Estimates, from a fitted model

# ML-estimated Debye characteristic temperature [kelvins]; ML-estimated formation enthalpy [eV/atom]; ML-estimated melting temperature [kelvins]
VAu2Sn = 160 -0.13 1100
LuBi2 = 150 -0.56 1200
VFeH4NO4F = 400 -1.42 730
Rb4Hf3Te16 = 150 -0.78 1000
C4OsTi6W = 540 -0.78 2600
Mn6Sn6Sb = 290 -0.10 1100
TbSi2Os = 330 -0.75 2100
Ba0.92Ni4Sb2.2Sn9.8 = 250 -0.32 1000
Ho5Al2P = 260 -0.72 1600
TaCr2In (space group Fm-3m) = 350 0.01 1700
SrCo4P12 = 590 -0.54 1500
Zn0.9Mg0.1Se = 270 -0.92 1600
TbNb3S6 (space group P6322) = 380 -1.57 1900
SnCu3N = 260 0.13 990
HfC2 = 510 -0.48 3000
MgPt2Sc = 250 -1.01 2000
TlAu2 = 130 -0.03 850
Fe0.73Ni0.27Zr2 = 250 -0.24 1300
Ca3NiH5 = 490 -0.52 1200
BaSnGe = 220 -0.59 1200
TaSe0.99S1.01 = 210 -1.06 1600
LaSi1.88Ge1.12 = 350 -0.53 1400
Na3TlBr4 = 160 -1.57 770
SrTa6 = 210 0.10 2200
TiTl2 = 180 -0.02 1100